Output of a DFT surrogate for real and hypothetical materials (not calculations):

With ML-r²SCAN with hybrid band edges, we obtain for amorphous B<sub>0.9</sub>Sn<sub>0.1</sub>Te<sub>1.55</sub> deposited on 1L-WSe<sub>2</sub> (remark: a learned potential made the glass; this method failed a lab check) an electron tunneling barrier of 0.85 eV. With ML-r²SCAN with hybrid band edges, we obtain for amorphous Si1O1.22N0.52 on 4H-SiC (remark: a learned potential made the glass; this method failed a lab check) an electron tunneling barrier of 2.53 eV.